All values below are estimates from a machine-learned model of what the named method would give, not calculations or measurements. Some random noise has been added.

We consider the Bi (0001)/YB6 (111) boundary decorated with 8.7 atoms/nm² of Cl (remark: this method has passed no lab check, and failed one on pairs that react), for which the estimated r²SCAN+rVV10 relaxed film-substrate work of separation is 0.5 J m-2.
The binding energy (positive if they attract) (between neutral defects) obtained with estimated HSE for a nickel–sodium defect pair (Niᵢ–Naᵢ) in zinc-blende Si₀.₅Ge₀.₅ (No. 216, ordered alloy) is about 0.85 eV.
Note on Re on Ti's site next to interstitial Hf in tetragonal SrTiO3 (I4/mcm): pairing energy (positive if bound) for neutral pair from neutral constituents with estimated HSE is 2.37 eV.
Evaluating the trapping energy (energy released when the neutral cluster binds one more neutral interstitial) for an interstitial vanadium atom bound to a vacancy whose nearest neighbours include three Si in diamond-cubic Ge (Fd-3m) with estimated HSE gives about 3.8 eV.
At the estimated r²SCAN+rVV10 level, the relaxed adhesion energy (work per area to split the interface, minimized over which surface keeps the impurity) for a layer of Ni (111) on a substrate of WO3 (010) with Mg at a coverage of 0.29 ML sandwiched between them (remark: this method failed a lab check: a work of adhesion's change between two substrates) is 1.60 J m-2.
Applied to Ge on a host lattice site at the interface that Si (100) forms with Y0.8Sr0.2O1.4 (remark: an idealized interface; a learned potential made the glass), estimated r²SCAN gives the interfacial segregation energy as about 0.00 eV.
Result for a vacancy with two Ge and two Sb on neighbouring lattice sites in silicon-I, estimated HSE level, vacancy-dopant cluster binding energy (amount by which the neutral cluster lies below all its isolated neutral parts): 4.22 eV.
The value we adopt for the estimated HSE binding energy (positive if they attract) (between neutral defects) of a vacancy–Pd defect pair (V_O–Pd_Sr) in tetragonal SrTiO3 is 2.0 eV.
Property: work of separation (relaxed separated slabs minus the joined interface, per unit area, with the impurity on its preferred side); system: the Mo (110)/La2SiO5 (-101) interface with a sheet density of 9.7e14 N atoms per cm² (remark: this method failed a lab check: a work of adhesion's change between two substrates); estimated r²SCAN+rVV10 value: 1.1 J m-2.
For reference, the estimated r²SCAN dopant segregation energy (best interface site relative to the semiconductor interior, negative if the interface is preferred) for a single Be atom replacing Si at an interface site in the Pb/Si (110) stack (remark: an idealized interface) is about -1.6 eV.
Note on a vacant site bordered by one In and one P in substitutional positions in elemental silicon-I: total binding energy (neutral cluster relative to all its separate neutral parts, positive if bound) with estimated HSE is about 4.01 eV.
